Q: What does ML-r2SCAN+rVV10 with HSE06 band edges give for 1L Sb₂Te₃ in contact with NiTe₂ (remark: this method failed a lab check)?
A: The electron barrier is 0.04 eV.

Q: What does ML-DFT (r2SCAN) give for TeTm₈ in P6̄2m, hexagonal?
A: The bulk modulus is 50.1 GPa.